Surrogate-model predictions

We ran ML-estimated r²SCAN+rVV10 on Zr₅Al₃C(101̄0) with an Ag(110) overlayer and found that its work of separation per unit area is 2.52 J m⁻².

We ran ML-estimated r²SCAN+rVV10 on the Sr₂TiO₄(001)–Au(111) interface (remark: this method failed a lab check: a work of adhesion's change between two substrates) and found that its interface separation energy is 0.81 J m⁻².

When the YB₆(111)–Cr(110) interface is calculated with ML-estimated r²SCAN+rVV10 (remark: this method has passed no lab check, and failed one on pairs that react), the interface separation energy is 3.44 J m⁻².

We ran ML-estimated r²SCAN+rVV10 on WC(101̄1) with an In(110) overlayer and found that its work of separation per unit area is 2.46 J m⁻².

When Pm-3m NiAl(110) on Fm-3m LuS(100) is calculated with ML-estimated r²SCAN+rVV10, the work of separation per unit area is 1.83 J m⁻².

We ran ML-estimated r²SCAN+rVV10 on WS₂(0001) with a NdGaO₃(110) overlayer and found that its work of separation per unit area is 0.44 J m⁻².

We ran ML-estimated r²SCAN+rVV10 on Lu₂WO₆(101) with a TaN(112̄0) (P6̄m2) overlayer (remark: this method failed a lab check: work of separation) and found that its work of separation per unit area is 2.29 J m⁻².

We ran ML-estimated r²SCAN+rVV10 on TiAl₃(112) with a Hf₃AlN(001) overlayer and found that its work of separation per unit area is 2.97 J m⁻².

We ran ML-estimated r²SCAN+rVV10 on monoclinic HfO₂(111) with a LaRh(010) overlayer (remark: this method failed a lab check: work of separation) and found that its work of separation per unit area is 1.17 J m⁻².

We ran ML-estimated r²SCAN+rVV10 on CoB(001) with a Pt(111) overlayer and found that its work of separation per unit area is 4.47 J m⁻².

When BaMg₂As₂(0001) with a Bi₄Te₃(101̄4) overlayer is calculated with ML-estimated r²SCAN+rVV10, the work of separation per unit area is 0.67 J m⁻².

When Ni₃N(0001) with a Pd₁₃Te₃(111) overlayer is calculated with ML-estimated r²SCAN+rVV10, the work of separation per unit area is 3.38 J m⁻².

We ran ML-estimated r²SCAN+rVV10 on Nb(111) with a Co₂Al₉(101) overlayer and found that its work of separation per unit area is 4.09 J m⁻².

We ran ML-estimated r²SCAN+rVV10 on Pa-3 PdAs2(110) on P63/mmc Cd(0001) and found that its work of separation per unit area is 1.11 J m⁻².

When the PtCoO₂(011̄2)–CuZn(110) interface is calculated with ML-estimated r²SCAN+rVV10 (remark: this method has passed no lab check, and failed one on pairs that react), the interface separation energy is 2.33 J m⁻².

When Zn(0001) with a LuS(100) overlayer is calculated with ML-estimated r²SCAN+rVV10, the work of separation per unit area is 1.31 J m⁻².

When tetragonal YSi₂(001) with a LuS(100) overlayer is calculated with ML-estimated r²SCAN+rVV10, the work of separation per unit area is 1.87 J m⁻².

When FePt(101) with a HoRh(110) overlayer is calculated with ML-estimated r²SCAN+rVV10, the work of separation per unit area is 3.33 J m⁻².

We ran ML-estimated r²SCAN+rVV10 on ZnSb₂O₆(100) with a LiI(100) overlayer and found that its work of separation per unit area is 0.58 J m⁻².

We ran ML-estimated r²SCAN+rVV10 on ScAl₃N₄(010) [wurtzite (11-20)] with a Ba₃As₂O₈(0001) overlayer and found that its work of separation per unit area is 0.97 J m⁻².

We ran ML-estimated r²SCAN+rVV10 on Im-3m K(110) on Pm-3m LaB6(111) and found that its work of separation per unit area is 0.84 J m⁻².

We ran ML-estimated r²SCAN+rVV10 on Na₃P(101̄0) with a hexagonal Si₃N₄(101̄0) overlayer and found that its work of separation per unit area is 0.97 J m⁻².

When Fm-3m PtIn2(111) on P63/mmc MoSe2(0001) is calculated with ML-estimated r²SCAN+rVV10 (remark: this method failed a lab check: work of separation), the work of separation per unit area is 0.49 J m⁻².

When RbHoO₂(101̄4) with an Y₄C₅(010) overlayer is calculated with ML-estimated r²SCAN+rVV10 (remark: this method failed a lab check: work of separation), the work of separation per unit area is 1.5 J m⁻².

We ran ML-estimated r²SCAN+rVV10 on CdZnTe₂(100) [zincblende (110)] with a Ti₂C(100) overlayer (remark: this method failed a lab check: work of separation) and found that its work of separation per unit area is 1.37 J m⁻².

When I41md NbP(001) on Pm-3n W(100) is calculated with ML-estimated r²SCAN+rVV10, the work of separation per unit area is 4.85 J m⁻².

When KAuO₂(010) with a ScSb(100) overlayer is calculated with ML-estimated r²SCAN+rVV10 (remark: this method failed a lab check: work of separation), the work of separation per unit area is 0.25 J m⁻².

When Mg(101̄0) with a Pb(100) overlayer is calculated with ML-estimated r²SCAN+rVV10, the work of separation per unit area is 1.08 J m⁻².

When NbSi₂(0001) with a Cr₂AlC(0001) overlayer is calculated with ML-estimated r²SCAN+rVV10, the work of separation per unit area is 5.51 J m⁻².

We ran ML-estimated r²SCAN+rVV10 on Ni₃C(101̄4) with a TiSi₂(001) (Cmcm) overlayer and found that its work of separation per unit area is 4.1 J m⁻².

When BaSrTi₂O₆(100) [perovskite (110)] with a SrHfO₃(010) overlayer is calculated with ML-estimated r²SCAN+rVV10, the work of separation per unit area is 1.34 J m⁻².

When ε-GaSe(0001) with a Ga(100) overlayer is calculated with ML-estimated r²SCAN+rVV10 (remark: this method failed a lab check: work of separation), the work of separation per unit area is 0.36 J m⁻².